Machine-learning estimates for real and hypothetical materials (not calculations)

ML-r²SCAN run on ZrSb2 (No. 12), (001) surface plane finished: work function = 4.9 eV
ML-r²SCAN run on AcGaSi65Sn (No. 141), (112) surface plane finished: work function = 4.6 eV